Estimates for ideal, clean interfaces

crystal	method	remark	W_sep [J/m²]
Chevrel-phase Mo3Te4(10-11)/hexagonal Ti5Si3(10-10)	surrogate r2SCAN+rVV10	-	2.16
tetragonal WB(112)/monoclinic ZrTe3(001)	surrogate r2SCAN+rVV10	-	1.18
fcc Au(111)/cubic AuZn(110)	surrogate r2SCAN+rVV10	-	2.38
Cmc21 Ge2ON2(110) on P-3m1 Tm2O2S(01-11)	surrogate r2SCAN+rVV10	-	1.47
La(001) on top of matlockite-type BiOCl(001)	surrogate r2SCAN+rVV10	this method failed a lab check: a work of adhesion's change between two substrates	1
P-62m SrAs(10-10) on Pm-3m CsAu(110)	surrogate r2SCAN+rVV10	-	0.72
fluorite-type PtIn2(110)/AlB2-type ThNi2(10-10)	surrogate r2SCAN+rVV10	-	2.87
cubic ScN(100)/PbFCl-type CaHBr(001)	surrogate r2SCAN+rVV10	-	0.3